Sm₇Ta₁₁AlIn₃₅Fe (No. 123)
functional: ML-r²SCAN
resistivity ρ at 300 K: 51 μΩ-cm

Y₄DyN (No. 74)
functional: ML-r²SCAN
resistivity ρ at 300 K: 107 μΩ-cm

Gd₂Os (No. 62)
functional: ML-r²SCAN
resistivity ρ at 300 K: 79 μΩ-cm

BaTl₃ (No. 221)
functional: ML-PBEsol with spin–orbit coupling
resistivity ρ at 300 K: 34 μΩ-cm

Sc₉Ti₂AtC₈F₃ (No. 166)
functional: ML-r²SCAN
resistivity ρ at 300 K: 48 μΩ-cm

Zr₅C₆ (No. 12)
functional: ML-GGA-PBEsol
resistivity ρ at 300 K: 19 μΩ-cm

NbHfN₂ (No. 123)
functional: ML-r²SCAN
resistivity ρ at 300 K: 19 μΩ-cm

TiCa₃Zr₄N₈ (No. 166)
functional: ML-GGA-PBEsol
resistivity ρ at 300 K: 23 μΩ-cm

PdGeSi₂ (No. 11)
functional: ML-PBEsol with spin–orbit coupling
resistivity ρ at 300 K: 28 μΩ-cm

Mg₂Al₃Si (No. 215)
functional: ML-GGA-PBEsol
resistivity ρ at 300 K: 10 μΩ-cm

Al4CN2 (Imma)
functional: ML-r²SCAN
resistivity ρ at 300 K: 19 μΩ-cm

La4Rh7Ge6 (Im-3m)
functional: ML-r²SCAN
resistivity ρ at 300 K: 79 μΩ-cm

ScBiO (No. 8)
functional: ML-r²SCAN
resistivity ρ at 300 K: 25 μΩ-cm

CrTi₂N₃ (No. 12)
functional: ML-r²SCAN
resistivity ρ at 300 K: 50 μΩ-cm

Na4Hf4Ge2H3 (Cmc21)
functional: ML-r²SCAN
resistivity ρ at 300 K: 54 μΩ-cm

Ti₃MnAl₁₆ (No. 26)
functional: ML-PBEsol with spin–orbit coupling
resistivity ρ at 300 K: 48 μΩ-cm

Y₂PdAl₈ (No. 123)
functional: ML-GGA-PBEsol
resistivity ρ at 300 K: 14 μΩ-cm

Hf₂SnC (No. 194)
functional: ML-r²SCAN
resistivity ρ at 300 K: 15 μΩ-cm

ScAl10Ni4Ag (Pm)
functional: ML-r²SCAN
resistivity ρ at 300 K: 14 μΩ-cm

LiCuP (No. 129)
functional: ML-GGA-PBEsol
resistivity ρ at 300 K: 15 μΩ-cm

GaB (No. 147)
functional: ML-r²SCAN
resistivity ρ at 300 K: 8 μΩ-cm

Pd₅CuBi₂ (No. 51)
functional: ML-r²SCAN
resistivity ρ at 300 K: 33 μΩ-cm

CsAuTlIn3 (Cmcm)
functional: ML-PBEsol with spin–orbit coupling
resistivity ρ at 300 K: 50 μΩ-cm

Hf₄N₃ (No. 123)
functional: ML-r²SCAN
resistivity ρ at 300 K: 37 μΩ-cm

PdCd₄ (No. 229)
functional: ML-r²SCAN
resistivity ρ at 300 K: 10 μΩ-cm

Sc₅Au₄Si₁₀ (No. 127)
functional: ML-GGA-PBEsol
resistivity ρ at 300 K: 51 μΩ-cm

Sr₂Th₂TiNi₅ (No. 61)
functional: ML-r²SCAN
resistivity ρ at 300 K: 65 μΩ-cm

Al₃PdPt₂ (No. 51)
functional: ML-PBEsol with spin–orbit coupling
resistivity ρ at 300 K: 13 μΩ-cm

Ti4GeFe2 (Cmcm)
functional: ML-r²SCAN
resistivity ρ at 300 K: 68 μΩ-cm

Na₉Li₆C₅O₁₀ (No. 139)
functional: ML-r²SCAN
resistivity ρ at 300 K: 50 μΩ-cm

ScBe₂Pd₃Au₂ (No. 215)
functional: ML-r²SCAN
resistivity ρ at 300 K: 19 μΩ-cm

YNi2CuAu2 (Cmmm)
functional: ML-r²SCAN
resistivity ρ at 300 K: 13 μΩ-cm